Estimates, from a fitted model

The reference value for the ML-estimated melting point of TiCo2GeO6 is 1500 kelvin. The ML-estimated melting point of Hg3TeS6 is 970 K.